{"compound": "Nb5Si3/AlGaSb2(001) interface", "method": "ML-DFT (r2SCAN)", "interfacial energy per unit area (γ_int) [J/m2]": 1.24}
{"compound": "Ti5Sn3/ZnTe(001) interface", "method": "ML-DFT (r2SCAN)", "interfacial energy per unit area (γ_int) [J/m2]": 0.43}
{"compound": "TiCo3/AlSb(001) interface", "method": "ML-DFT (r2SCAN)", "interfacial energy per unit area (γ_int) [J/m2]": 1.12}
{"compound": "NiGa/In2AsP(001) interface", "method": "ML-DFT (r2SCAN)", "interfacial energy per unit area (γ_int) [J/m2]": 0.86}